Q: What does ML-r2SCAN+rVV10 give for Sc58B42 glass (at.%, 2.215 g/cc) (remark: a learned potential made the glass)?
A: The Young's modulus of elasticity is 106 GPa.

Q: What does ML-r2SCAN+rVV10 give for amorphous As47Al31Te22 (remark: a learned potential made the glass)?
A: The Young's modulus of elasticity is 42 GPa.